## Zr–Te–Ge–O glass (22.7 at.% Zr, 8.3 at.% Te, 2.3 at.% Ge and 66.7 at.% O)
ML-r²SCAN with HSE06's shift results
remark: a learned potential made the glass; this method failed a lab check
predicted Tauc bandgap E$_g$: 4.21 eV

## RuSr$_3$Y$_6$ (R3)
ML-r2SCAN results
shear modulus μ: 13.9 GPa

## Bi8Cu7S15 (Pm), (20-1) surface
ML-RPBE results
S adsorption energy (RPBE): 0.19 eV

## GaKTe$_2$ (I-42d)
ML-r2SCAN results
isotope-pure κ$_{ph}$ at T = 300 K, averaged over directions (BTE, r2SCAN): 0.54 W/m-K

## LuBS glass (atomic ratio Lu:B:S = 69:19:12)
ML-r²SCAN+rVV10 results
remark: a learned potential made the glass
density: 10.47 g cm⁻³

## Cl$_6$PtRbTl (P312)
ML-r²SCAN+U+rVV10 results
electron band mass: 2.54 m_e

## C$_3$Nb$_2$V$_2$ (C2/m)
ML-r²SCAN, quasi-harmonic to first order results
mean linear thermal expansion coefficient at 300 K from r2SCAN: 5.3 ppm/°C

## Ni$_2$O$_6$SiZr (C2)
ML-r2SCAN results
r2SCAN electronic dielectric constant: 4.42

## InSb (F-43m), C-for-Sb substitution (C$_{\mathrm{Sb}}$)
ML-r²SCAN+rVV10 with HSE06 band edges results
remark: further charges may be stable
transition level ε(0/−) measured from the VBM: 0.01 eV

## InP/In0.8125Ga0.1875As0.25P0.75 on GaAs(110)
ML-HSE06+SOC results
remark: this method failed a lab check
CBO (In$_{0.8125}$Ga$_{0.1875}$As$_{0.25}$P$_{0.75}$ − InP): -0.01 eV

## amorphous Ge24Se30Te21S25
ML-r²SCAN+rVV10 results
remark: a learned potential made the glass
tensile modulus: 15.4 GPa

## Y–Nb–La–O glass (18.5 at.% Y, 12.9 at.% Nb, 3.5 at.% La and 65.2 at.% O)
ML-r²SCAN+rVV10 results
remark: a learned potential made the glass
energy of formation: -3.51 eV/atom

## KNbO$_3$–Pb$_{0.5}$Sr$_{0.5}$TiO$_3$ heterointerface on AgTaO$_3$(001)
an ML model of a dielectric-dependent hybrid+SOC results
remark: this method failed a lab check
CBO (Sr$_{0.5}$Pb$_{0.5}$TiO$_3$ − KNbO$_3$): 0.67 eV

## orthorhombic CsZnCl3 (Cmc2_1)
ML-r²SCAN+rVV10 results
predicted bandgap: 4.97 eV

## amorphous Cu78Y22 oxide
ML-r²SCAN+rVV10 results
remark: a learned potential made the glass
tensile modulus: 84 GPa

## MgPd(100)/Sr$_2$Si(001) interface
ML-r²SCAN+rVV10 results
remark: this method failed a lab check
ideal work of separation: 2.20 J/m²

## AsMgP (P1)
ML-r2SCAN results
shear modulus μ: 25.1 GPa

## Zr$_2$Ni(110)/ZrAl$_3$(001) interface
ML-r²SCAN+rVV10 results
remark: this method failed a lab check
ideal work of separation: 3.73 J/m²

## Nb(110)/GdGaO$_3$(001) interface
ML-r²SCAN+rVV10 results
remark: this method failed a lab check
ideal work of separation: 2.72 J/m²

## Ba3Pb2(AlO3)3Cl (C2221)
ML-HSE06 results
ion-clamped dielectric constant: 3.52

## Lu$_2$O$_{11}$Zr$_4$ (C2)
ML-r2SCAN results
total (electronic + ionic) dielectric constant: 21.4

## BrH$_3$Li$_4$O$_3$ (P2$_1$/m)
ML-r2SCAN results
total (electronic + ionic) dielectric constant: 4.54

## PtAs$_2$(100)/ZnGa$_2$O$_4$(110) interface
ML-r²SCAN+rVV10 results
remark: this method failed a lab check
ideal work of separation: 1.28 J/m²

## YIr2Al (Fm-3m)
ML-r2SCAN results
predicted bandgap: 0.00 eV

## Ir(001)/Si$_2$N$_2$O(010) stack
ML-r²SCAN+rVV10 with HSE06 band edges results
Φ$_{Bn}$: 4.46 eV

## FeAl$_3$Si$_2$(001)/FeS$_2$(100) interface
ML-r²SCAN+rVV10 results
remark: this method failed a lab check
ideal work of separation: 2.26 J/m²

## In$_{0.6875}$Ga$_{0.3125}$As$_{0.25}$P$_{0.75}$–GaSb$_{0.3125}$P$_{0.6875}$ heterointerface on GaAs(001)
ML-HSE06+SOC results
remark: this method failed a lab check
CBO (GaP$_{0.6875}$Sb$_{0.3125}$ − In$_{0.6875}$Ga$_{0.3125}$As$_{0.25}$P$_{0.75}$): 0.47 eV

## Ru (P63/mmc), dilute Mn solute
ML-r2SCAN results
ΔH$_{sol}$ (elemental solute reference): 0.14 eV

## CaZrO$_3$–CaTi$_{0.25}$Hf$_{0.75}$O$_3$ heterointerface on K$_{0.5}$Na$_{0.5}$TaO$_3$(001)
an ML model of a dielectric-dependent hybrid+SOC results
remark: this method failed a lab check
VBO (CaZrO$_3$ − CaHf$_{0.75}$Ti$_{0.25}$O$_3$): -0.16 eV

## Al (Fm-3m), dilute Cu solute
ML-r2SCAN results
ΔH$_{sol}$ (elemental solute reference): -0.09 eV

## CrF$_6$InTl (P312), absolute temperature 300 K
ML-r²SCAN+U results
isotopically pure κ$_{ph}$: 0.85 W/m-K

## ZnSe(100)/SrMg$_2$N$_2$(0001)
ML-r²SCAN+rVV10 with HSE06 band edges results
VBO (ZnSe − SrMg$_2$N$_2$): -0.50 eV